{"compound": "monoclinic La4AsPTe2", "space_group": "No. 10", "method": "ML-r²SCAN+rVV10", "bare plasma frequency ωpl [eV]": 3.3}
{"compound": "hexagonal Sb5Ga5Sn", "space_group": "No. 187", "method": "ML-DFT (r2SCAN)", "bare plasma frequency ωpl [eV]": 1.8}
{"compound": "monoclinic Tb2Ru2Zn", "space_group": "No. 15", "method": "ML-DFT (r2SCAN)", "bare plasma frequency ωpl [eV]": 2.4}
{"compound": "ThFeAsC", "space_group": "P4/nmm", "method": "ML-DFT (r2SCAN)", "bulk modulus [GPa]": 123}
{"compound": "monoclinic RbSc3Te5", "space_group": "No. 12", "system": "temperature: 300", "method": "ML-DFT (r2SCAN)", "average lattice thermal conductivity κL at room temperature without isotope scattering (Boltzmann transport equation, r2SCAN) [W/m·K]": 0.9}
{"compound": "AlHf on amorphous SiO2", "method": "ML-DFT (r2SCAN)", "remark": "a learned potential made the glass; this method failed a lab check", "effective workfunction Φ_eff [eV]": 3.9}
{"compound": "GaP(100) contacted by TaB", "method": "ML-r²SCAN with HSE06 band edges", "remark": "this method failed a lab check", "n-SBH [eV]": 1.1}
{"compound": "film of cubic NdB6(111) on rutile-type RuO2(100)", "method": "ML-r²SCAN+rVV10", "remark": "this method failed a lab check", "interfacial work of separation [J m⁻²]": 2.9}
{"compound": "β-Ga2O3(-201) contacted by TaN", "method": "ML-r²SCAN with HSE06 band edges", "remark": "this method failed a lab check", "n-SBH [eV]": -0.1}
{"compound": "NbN(100) contact to single-layer MoSi2N4", "method": "ML-r²SCAN+rVV10", "unrelaxed separation energy per unit area [J m⁻²]": 0.7}
{"compound": "TaPd2", "space_group": "Immm", "system": "Pd and Ta on each other's sites, charge: 0", "method": "ML-DFT (r2SCAN)", "formation energy of a close antisite pair [eV]": 1.5}
{"compound": "Cs2NaYCl6", "space_group": "Fm-3m", "method": "ML-r²SCAN+rVV10", "electron effective mass [m_0]": 2.0}
{"compound": "film of cubic ZnS(110) on orthorhombic LaBO3(011)", "method": "ML-r²SCAN+rVV10", "remark": "this method failed a lab check", "interfacial work of separation [J m⁻²]": 0.7}
{"compound": "film of TiSi2(010) [Cmcm] on hexagonal Cr2AlC(0001)", "method": "ML-r²SCAN+rVV10", "remark": "this method failed a lab check", "interfacial work of separation [J m⁻²]": 5.3}
{"compound": "tetragonal Na4H8Ir9O24", "space_group": "No. 120", "method": "ML-DFT (r2SCAN)", "shear modulus G [GPa]": 54}
{"compound": "triclinic Mn2V2O7 (010) surface", "space_group": "No. 2", "method": "ML-r²SCAN+U", "surface formation energy [J m⁻²]": 0.6}
{"compound": "cubic CoSi(111) contact to orthorhombic YF3(010)", "method": "ML-r²SCAN+rVV10 with HSE06 band edges", "remark": "this method failed a lab check", "n-SBH [eV]": 3.5}
{"compound": "tetragonal FeRu4Al3 (312) surface", "space_group": "No. 123", "method": "ML-DFT (r2SCAN)", "work function [eV]": 4.5}
{"compound": "Ba3Ca2Ag2", "space_group": "C2/m", "method": "ML-DFT (r2SCAN)", "bulk modulus [GPa]": 16}
{"compound": "Sr3As4S9", "space_group": "Pna21", "system": "(001) surface", "method": "ML-r²SCAN+rVV10", "ionization potential [eV]": 5.3}
{"compound": "triclinic Rb5Mo4AsO16", "space_group": "No. 2", "method": "ML-DFT (r2SCAN)", "ε∞": 2.9}
{"compound": "monoclinic Sr2Ca4ZrN", "space_group": "No. 8", "system": "neutral N vacancy, N-rich", "method": "ML-r²SCAN+rVV10", "ΔEf [eV]": 3.1}
{"compound": "amorphous SiO2/HfO2 with an oxide layer of 75% Pm and 25% Ta", "method": "ML-DFT (r2SCAN)", "remark": "a learned potential made the glass; this method failed a lab check; the HfO2 is largely crystalline", "threshold voltage shift [V]": -0.40}
{"compound": "tetragonal Li2MgGa6As4Se5", "space_group": "No. 115", "system": "antisite As on the Se sublattice, in the growth that favours it most", "method": "ML-r²SCAN with HSE06 band edges", "remark": "further charges may be stable", "formation energy with the Fermi level at midgap [eV]": 0.5}